At the ML-DFT (r2SCAN) level, GeHf₃Pr₃Sb₂ (P6̄2m) shows a shear modulus of elasticity of 48.1 GPa.